Sc16Sn2As3Se6SO4 (space group C2/m)
functional: ML-DFT (r2SCAN)
ωp: 2.4 eV

Y4Sc2Zn3Sb3 (space group R-3m)
functional: ML-DFT (r2SCAN)
ωp: 2.3 eV

copper nickel sulfide (Cu2Ni3S4) (space group I-42d, no. 122)
functional: ML-DFT (r2SCAN)
ωp: 2.3 eV

intermetallic YBiAu2Al (space group I-4m2, no. 119)
functional: ML-DFT (r2SCAN)
ωp: 4.5 eV